Machine-learning estimates, not calculations

Fd-3m Bi2Ir2O7(111) on Pnma Cd2GeAs4(100) by ML-predicted r2SCAN+rVV10 (remark: this method failed a lab check: work of separation) -> work of separation 1.54 J m⁻²
I4₁/a CaWO₄(112)/F-43m ZnS(111)A by ML-predicted r2SCAN+rVV10 -> work of separation 0.7 J m⁻²
P6₃/mmc NiAs(10-10)/P3₁21 GeO₂(10-10) by ML-predicted r2SCAN+rVV10 (remark: this method failed a lab check: work of separation) -> work of separation 1.5 J m⁻²
R-3m PtCoO₂(11-20)/Pnma CoB(001) by ML-predicted r2SCAN+rVV10 -> work of separation 2.84 J m⁻²
Pm-3m NbIr3(110) on P21/m ZrSe3(101) by ML-predicted r2SCAN+rVV10 (remark: this method failed a lab check: work of separation) -> work of separation 2.6 J m⁻²
Pca21 HfO2(100) on Pm-3m TlBr(100) by ML-predicted r2SCAN+rVV10 -> work of separation 0.24 J m⁻²
Pm-3m TmTl(110)/Pa-3 PdAs₂(110) by ML-predicted r2SCAN+rVV10 -> work of separation 2.2 J m⁻²
P6₃/mmc Co(10-10)/Pnma TiSi(210) by ML-predicted r2SCAN+rVV10 -> work of separation 3.73 J m⁻²
P-3m1 La2O3(01-11) on P63/mmc InSe(0001) by ML-predicted r2SCAN+rVV10 -> work of separation 0.37 J m⁻²
Cd(0001) on NaF(001) (rock salt structure) by ML-predicted r2SCAN+rVV10 (remark: this method failed a lab check: a work of adhesion's change between two substrates) -> work of separation 0.28 J m⁻²
Fm-3m PtSn2(111) on Pnma BaCO3(100) by ML-predicted r2SCAN+rVV10 (remark: this method failed a lab check: work of separation) -> work of separation 0.44 J m⁻²
Pm-3m CsPbBr₃(100)/Fd-3m Si(100) by ML-predicted r2SCAN+rVV10 -> work of separation 0.9 J m⁻²